Estimated by a model fitted to DFT

ML-r2SCAN+rVV10 predicts that R-3m PtCoO2(01-12) on I4/mmm WSi2(001) has a W_sep of 3.02 J/m². ML-r2SCAN+rVV10 gives HfIr3(111)/PdTe2(0001) a W_sep of 2.3 J/m². ML-r2SCAN+rVV10 gives Ni(001) on top of anti-CdI2-structured Nb2C(0001) (remark: this method has passed no lab check, and failed one on pairs that react) a W_sep of 5.35 J/m². ML-r2SCAN+rVV10 predicts that MnIr(110)/NaCl(110) (remark: this method failed a lab check: work of separation) has a W_sep of 0.74 J/m². ML-r2SCAN+rVV10 predicts that Pt(111) on YPO4(100) (zircon structure) (remark: this method failed a lab check: a work of adhesion's change between two substrates) has a W_sep of 0.85 J/m². ML-r2SCAN+rVV10 predicts that YCuS2(100)/InGaP2(001) [zincblende (100)] has a W_sep of 0.68 J/m². ML-r2SCAN+rVV10 gives SrCl2(110)/Sc2O3(110) a W_sep of 1.15 J/m². ML-r2SCAN+rVV10 gives Fd-3m Fe3O4(111) on Pmmn Cu3Al(100) a W_sep of 2.31 J/m². ML-r2SCAN+rVV10 predicts that Nb(110)/Mo3Si(111) has a W_sep of 4.5 J/m². ML-r2SCAN+rVV10 predicts that Fd-3m LiZn(111) on P42/mnm CoGa3(111) has a W_sep of 1.86 J/m². ML-r2SCAN+rVV10 predicts that P6322 Ni3N(11-21) on Pnma TlF3(010) (remark: this method failed a lab check: work of separation) has a W_sep of 1.94 J/m². ML-r2SCAN+rVV10 gives Cmcm TaB(010) on P-3m1 SrMg2Sb2(0001) (remark: this method failed a lab check: work of separation) a W_sep of 2.21 J/m². ML-r2SCAN+rVV10 predicts that I222 Ag2BaSnS4(100) on Fm-3m Na2Se(111) has a W_sep of 0.25 J/m². ML-r2SCAN+rVV10 gives Au(001) on top of CuAl2-structured Mo2B(101) (remark: this method has passed no lab check, and failed one on pairs that react) a W_sep of 3.44 J/m². ML-r2SCAN+rVV10 gives NdHg(111)/Na4OI2(001) (remark: this method failed a lab check: work of separation) a W_sep of 0.4 J/m². ML-r2SCAN+rVV10 predicts that GaF3(01-12)/ScN(100) has a W_sep of 0.9 J/m².